Surrogate-model predictions (not first-principles results)

* triclinic Ga<sub>3</sub>Te<sub>11</sub>PdAu<sub>2</sub> (P-1): ML-r2SCAN+rVV10 stiffness coefficient c<sub>66</sub> 16.1 GPa
* monoclinic Sn<sub>5</sub>Ag<sub>3</sub>Zn<sub>4</sub>Al<sub>2</sub>Sr<sub>5</sub> (C2/m): ML-DFT (r2SCAN) stiffness coefficient c<sub>66</sub> 30.2 GPa
* monoclinic SnAl<sub>2</sub>Au<sub>6</sub> (C2/m): ML-DFT (r2SCAN) stiffness coefficient c<sub>66</sub> 31.9 GPa
* La4CaMg5 (P4/mmm): ML-DFT (r2SCAN) stiffness coefficient c<sub>66</sub> 38.0 GPa